The following values are all machine-learning estimates of the named functional's results, rather than calculations or measurements. Some random noise has been added.

Result for Al2O3(0001) (corundum structure) covered first with 2.6e14 P atoms per square centimetre and then with Rh(111) (remark: this method failed a lab check: a work of adhesion's change between two substrates), surrogate r2SCAN+rVV10 level, relaxed work of adhesion: about 1.3 J/m².
Surrogate HSE06 | a defect pair in SiGe (F-43m) with a single B atom replacing Ge next to one Zn atom in an interstitial position (remark: all defects neutral) | pair binding energy | 1.3 eV
The short answer is that the surrogate r2SCAN interfacial segregation energy for a single Se atom replacing Si at the interface between ZrGe and SiGe(110) (remark: an idealized interface) is -2.2 eV.
According to surrogate HSE06, the pairwise binding energy for the nearest-neighbour pair of an interstitial H atom and the Cd_Ge substitutional defect in germanium (remark: all defects neutral) equals 1.3 eV.
For W(110) bonded to Hf-ended SrHfO3(101) (orthorhombic perovskite structure) with 3.0 C atoms per square nanometre in between (remark: this method failed a lab check: a work of adhesion's change between two substrates), the relaxed separation work (lower of the values for leaving the impurity on the film or on the substrate) expected from surrogate r2SCAN+rVV10 is about 1.32 J/m².
